Within ML-r2SCAN+U, molybdenum trioxide (MoO3) [Fd-3m] (remark: without LO-TO splitting) is found to have a highest phonon wavenumber at q = 0 (without LO–TO splitting) of 1012 cm-1.

C14H20N2O4 [C2/c] was studied in ML-r²SCAN (remark: without LO-TO splitting), where its highest phonon wavenumber at q = 0 (without LO–TO splitting) equals 3198 cm-1.